Properties predicted by machine learning for real and hypothetical materials (not first-principles results)

[an ML model of a learned potential] amorphous As54Ge8Se38: density = 4.32 g/cm³
[an ML model of a learned potential] amorphous SiTeS (atomic ratio Si:Te:S = 11:74:15): density = 4.92 g/cm³
[an ML model of a learned potential] amorphous Si61Al29Sr10 oxynitride with 13% N: density = 2.74 g/cm³
[an ML model of a learned potential] amorphous Mg–Si–O (22.4 at.% Mg, 18.4 at.% Si and 59.2 at.% O): density = 2.67 g/cm³
[an ML model of a learned potential] amorphous TeS (atomic ratio Te:S = 17:83): density = 2.85 g/cm³
[an ML model of a learned potential] amorphous Si88Ta7Al5 oxide: density = 2.53 g/cm³
[an ML model of a learned potential] amorphous Si–Sr–Ti–O–N (20.8 at.% Si, 18.4 at.% Sr, 1.6 at.% Ti, 50.9 at.% O and 8.3 at.% N): density = 3.55 g/cm³
[an ML model of a learned potential] amorphous SiS (atomic ratio Si:S = 9:91): density = 1.89 g/cm³
[an ML model of a learned potential] amorphous GeSbTe (atomic ratio Ge:Sb:Te = 37:4:59): density = 5.52 g/cm³
[an ML model of a learned potential] amorphous GaGeAsTeS (atomic ratio Ga:Ge:As:Te:S = 16:28:20:22:14): density = 4.78 g/cm³
[an ML model of a learned potential] amorphous GeAsTeSe (atomic ratio Ge:As:Te:Se = 6:7:57:30): density = 5.15 g/cm³
[an ML model of a learned potential] amorphous Si–Al–O–N (32.9 at.% Si, 1.4 at.% Al, 61.8 at.% O and 3.9 at.% N): density = 2.27 g/cm³